| formula | space group | functional | predicted band gap [eV] |
|---|---|---|---|
| Zn3P2O6 | Pbam | ML-G0W0 with spin-orbit coupling | 5.85 |